| crystal | symmetry | method | remark | result |
|---|---|---|---|---|
| Nb<sub>6</sub>HgTe<sub>8</sub> | P-3 | ML-DFT-r2SCAN | - | unscreened plasma frequency 1.80 eV |
| Si<sub>0.49</sub>Al<sub>0.29</sub>Bi<sub>0.22</sub>O<sub>1.745</sub> glass | - | ML-DFT-r2SCAN | a learned potential made the glass | static relative permittivity 7.9 |